{"compound": "Ba5Mn5O14", "space_group": "No. 40", "method": "ML-r2SCAN+U", "bulk modulus [GPa]": 104}
{"compound": "thallium gallium diselenide (TlGaSe2)", "space_group": "No. 227", "system": "(100) surface plane", "method": "ML-r2SCAN", "valence band maximum below the vacuum level [eV]": 5.29}
{"compound": "ruthenium (Ru)", "space_group": "No. 194", "system": "Ir at infinite dilution", "method": "ML-r2SCAN", "impurity solution energy relative to its pure element [eV]": -0.06}
{"compound": "Ba2N8Si5", "space_group": "No. 31", "method": "ML-HSE06", "clamped-ion dielectric permittivity ε(∞)": 4.41}
{"compound": "AlGaN2 (10-10)/P3Sb5 interface", "method": "ML-r2SCAN with HSE06 band edges", "remark": "this method failed a lab check", "n-type Schottky barrier height [eV]": 1.60}
{"compound": "Fe8SiTi3", "space_group": "No. 160", "method": "ML-PBEsol", "intrinsic resistivity at 300 K [μΩ-cm]": 52}
{"compound": "AlAs (001)/Hf2Au interface", "method": "ML-r2SCAN", "interfacial energy σ [J/m^2]": 0.65}
{"compound": "Sc8Al4Zn3Ag", "space_group": "P-4m2", "method": "ML-r2SCAN", "ΔE_f [eV per atom]": -0.40}
{"compound": "AgCs2NbSe4", "space_group": "No. 70", "system": "hydrogen interstitial defect, at the allowed chemical potentials that minimize its formation energy", "method": "ML-r2SCAN with HSE06 band edges", "remark": "further charges may be stable", "defect formation energy E^f for a mid-gap Fermi level [eV]": 1.92}
{"compound": "(10-14)-oriented LuO14Ti4Y3 surface", "space_group": "No. 166", "system": "from the bulk band edges", "method": "ML-HSE06", "valence band maximum below the vacuum level [eV]": 7.28}
{"compound": "melt-quenched amorphous Ti0.33Ge0.24Zr0.22Si0.21O2", "method": "ML-r2SCAN+rVV10", "remark": "a learned potential made the glass", "ΔE_f [eV per atom]": -2.91}
{"compound": "P4/mmm MnPd(101) on P21 Te2O5(001)", "method": "ML-r2SCAN+rVV10 with HSE06 band edges", "remark": "this method failed a lab check", "n-type Schottky barrier height [eV]": 0.67}
{"compound": "Cd8Ga4Hf10V5", "space_group": "No. 143", "system": "neutral gallium vacancy, under gallium-rich conditions", "method": "ML-r2SCAN", "formation energy E_f [eV]": 2.70}
{"compound": "Cd on InP(001)", "method": "ML-r2SCAN", "interfacial energy σ [J/m^2]": 0.52}
{"compound": "Ge2SeS", "space_group": "R3m", "method": "ML-r2SCAN", "m_h* [m₀]": 0.45}
{"compound": "Mg3Ni2Si2", "space_group": "Immm", "method": "ML-r2SCAN", "predicted band gap E_g [eV]": 0.00}